Machine-learning estimates, not calculations

ML-estimated r2SCAN+rVV10 predicts that tetragonal ZrS (001) on top of tetragonal Ti₅Te₄ (100) has an interface separation energy of 0.38 J/m^2.
ML-estimated r2SCAN+rVV10 predicts that TiAl(101) on CaMoO4(001) (scheelite structure) (remark: this method failed a lab check: a work of adhesion's change between two substrates) has a work of interfacial separation per unit area of 2.02 J/m^2.
ML-estimated r2SCAN+rVV10 gives tetragonal ZnP₂ (001) on top of orthorhombic Rb₂S₃ (100) an interface separation energy of 0.53 J/m^2.
ML-estimated r2SCAN+rVV10 gives defect chalcopyrite ZnAl₂Te₄ (100) on top of P-AuBr (001) an interface separation energy of 0.21 J/m^2.
ML-estimated r2SCAN+rVV10 predicts that hexagonal Cr₂AlC (0001) on top of hexagonal Pd₂Si (112̄1) has an interface separation energy of 4.26 J/m^2.
ML-estimated r2SCAN+rVV10 predicts that orthorhombic BaPdS₂ (010) on top of trigonal BaZnO₂ (101̄0) has an interface separation energy of 1.27 J/m^2.
ML-estimated r2SCAN+rVV10 predicts that trigonal Ta₂C (101̄0) on top of cubic LuRh₂ (110) has an interface separation energy of 5.15 J/m^2.
ML-estimated r2SCAN+rVV10 predicts that orthorhombic NiSi (111) on top of orthorhombic YCuS₂ (100) (remark: this method failed a lab check: work of separation) has an interface separation energy of 1.35 J/m^2.
ML-estimated r2SCAN+rVV10 predicts that Fm-3m Al(100) on I-42d ZnSiAs2(100) (remark: this method failed a lab check: work of separation) has an interface separation energy of 1.02 J/m^2.
ML-estimated r2SCAN+rVV10 gives cubic CsPbF₃ (110) on top of orthorhombic AgCuS (010) an interface separation energy of 0.5 J/m^2.
ML-estimated r2SCAN+rVV10 gives NiAs-type RhTe (101̄0) on top of cubic ZrIr₃ (100) an interface separation energy of 3.13 J/m^2.
ML-estimated r2SCAN+rVV10 predicts that orthorhombic RuB₂ (001) on top of WC-type MoP (0001) has an interface separation energy of 4.8 J/m^2.